orthorhombic Ti2VRu3 (Pmmm); ML-r2SCAN; spin polarisation at the Fermi level 51 %
tetragonal Mn3Rh12Ir (P4/mmm); ML-r2SCAN; spin polarisation at the Fermi level 9 %